Estimates, from a fitted model

# ML-estimated formation enthalpy [eV/atom]; ML-estimated Young modulus [gigapascals]
K2AgHI4: -0.96, 15.1
Ag0.009Au0.141Cu0.15Te0.7: -0.07, 54
K7LiSn3Br20: -1.44, 15.3
Bi2S2.09O0.91: -0.67, 75
SrRh2O4: -1.67, 179
NbAl0.8Cu1.2: -0.27, 205
Sm10S14O: -2.46, 96
Ca3Hf4: 0.00, 58
NaSe6O13: -0.93, 39.0
Sc2Zn11: -0.30, 146
K2FeGeSe4: -0.85, 28.3
C5Ti6: -0.96, 404
CsFeSe2: -0.89, 24.9
Sb1.44Bi0.56S3 [Pnma]: -0.29, 42.7
Cs2AgBr3: -1.58, 15.9
SrCe0.97Y0.03O2.975: -3.53, 146